Surrogate-model predictions

compound  space group  system  theory  migration barrier [eV]
ZrO2  P21/c  Mo migration by the interstitial mechanism, monoclinic, charge +1  ML-HSE  2.69
3C-SiC  -  vacancy-assisted diffusion of substitutional Nb on C sites, q=-1  estimated HSE  5.22
diamond-cubic Si  -  interstitial Ge (Ge_i) diffusion, q=-2  surrogate r²SCAN  0.81
InP  F-43m  S migration by the interstitial mechanism, zinc-blende, charge -2  estimated HSE  1.18